These notes report only estimates from a machine-learned model of what the named methods would give, not calculations or measurements. Some random noise has been added.

The short answer is that the ML-r2SCAN relaxed separation work for the Ga(010)-on-rutile-type MgF2(110) interface carrying 10.1 Zr atoms per square nanometre (remark: not checked against measurements) is about 0.5 J/m².
If ML-HSE06 is used for the vacancy-dopant cluster In2V in silicon with an interstitial Ti atom attached, the resulting sequential binding energy (energy with which the preformed neutral cluster holds one further neutral interstitial) is 2.0 eV.
Using ML-r2SCAN, we find that the relaxed work of separation (impurity left on the energetically preferred surface) for W(110) on rock salt-type NaF(001) with 7.2 atoms/nm² of F where the two meet (remark: not checked against measurements) is about 0.3 J/m².
This section concerns an overlayer of Cu(111) on RhSi(001) (FeSi structure) with 6.9 atoms of N per square nanometre at the buried interface (remark: not checked against measurements), whose relaxed interfacial work of separation in ML-r2SCAN is 1.51 J/m².
Density functional theory with ML-HSE06 puts the neutral binding energy (referenced to the two isolated neutral defects, positive if pairing is favoured) for a single Pd interstitial directly beside W on the Si sublattice in SiGe at about 2.3 eV.
Turning to Sb substituting for O and Si substituting for O in adjacent positions in the anatase TiO2 lattice, the ML-HSE06 complex binding energy (sum of the two neutral formation energies minus that of the neutral pair) amounts to -0.9 eV.
For a system consisting of a single Fe interstitial located at the Ge(110)/Hf3Ge2 boundary (remark: an idealized interface), the ML-r2SCAN best-site segregation energy is -2.6 eV.
In ML-HSE06, the binding energy associated with a single P atom replacing Ge directly beside the Hf-on-Ge substitution in germanium (remark: all defects neutral) is 1.6 eV.
The ML-HSE06 value of the binding energy (drop in energy from two distant neutral defects to one neutral pair) for the 1NN complex of Ti at an interstitial site with an empty La lattice site in La2O3 (P-3m1) is about 8.74 eV.
As for C substituting for O and Br substituting for O on neighbouring sites in bixbyite In2O3, the pair binding strength (energy by which the neutral pair lies below its separate neutral constituents) with ML-HSE06 comes out at 1.1 eV.
ML-r2SCAN+rVV10 predicts the relaxed separation energy per unit area for a layer of Mo(110) on a substrate of TiO2-ended cubic perovskite-type SrTiO3(001) with 8.2e14 atoms/cm² of O sandwiched between them (remark: this method failed a lab check: a work of adhesion's change between two substrates) to be 1.27 J/m2.
[ML-HSE06] The binding energy (drop in energy from two distant neutral defects to one neutral pair) for an interstitial vanadium atom in the first coordination shell of interstitial Mn in HfO2 (P21/c) is 1.0 eV.
Going by ML-r2SCAN, the segregation energy (energy change on moving the dopant from inside the semiconductor to its most stable interface site) for Zn on Si(110) with a substitutional Te atom at the interface (remark: an idealized interface) should be -2.2 eV.
The complex binding energy (sum of the two neutral formation energies minus that of the neutral pair) obtained with ML-HSE06 for one O atom in an interstitial position as a nearest neighbour of the Si_Cd substitutional defect in CdTe is 3.3 eV.
